Surrogate-model predictions

Compound & Space group & Case & Theory & Result \\
\hline
bcc elemental tantalum & Im$\bar{3}$m & diffusion of tantalum-site yttrium via tantalum vacancies & ML-estimated r2SCAN & migration barrier 1.06 eV \\
ZnO & P63mc & Bi migration by the interstitial mechanism, wurtzite, charge +1 & estimated r2SCAN & migration barrier 0.84 eV \\
zinc blende aluminium arsenide & F$\bar{4}$3m & diffusion of interstitial boron, triply positive & estimated r2SCAN & migration barrier 0.79 eV \\
zinc blende ZnSe & F$\bar{4}$3m & diffusion of zinc-site tin via zinc vacancies, doubly negative & ML-estimated HSE06 & migration barrier 1.6 eV \\
rutile titanium(IV) oxide & P4$_{2}$/mnm & diffusion of interstitial fluorine, singly negative & ML-r2SCAN & migration barrier 0.36 eV \\
m-zirconium(IV) oxide & - & pair made of interstitial potassium and carbon replacing zirconium & ML-HSE06 & association energy for (C$_\text{Zr}$-K$_\text{i}$)$^{3+}$ formed from C$_\text{Zr}^{2+}$ + K$_\text{i}^{+}$ (positive if bound) 0.87 eV \\
4H-carborundum & P6$_{3}$mc & diffusion of carbon-site cadmium via carbon vacancies, singly negative & ML-HSE06 & migration barrier 4.6 eV \\
Al2O3 & R-3c & P migration by the vacancy mechanism, corundum, on O's site, paired with a vacancy of O, charge -1 & ML-predicted HSE06 & migration barrier 4.89 eV \\